Surrogate-model predictions for possibly hypothetical materials:

[ML-r2SCAN+rVV10] hexagonal Sm3Zn9Te2PtRh6 (space group P6/mmm, No. 191): ε″ (interband, 3 eV) = 12
[ML-r2SCAN meta-GGA] Pt4SrZn5 (space group P4/mmm): ε″ (interband, 3 eV) = 9
[ML-r2SCAN meta-GGA] YCdAg2As2Pd14 (space group P1): ε″ (interband, 3 eV) = 12
[ML-r2SCAN meta-GGA] orthorhombic SnAgSi4 (space group Cmmm, No. 65): ε″ (interband, 3 eV) = 19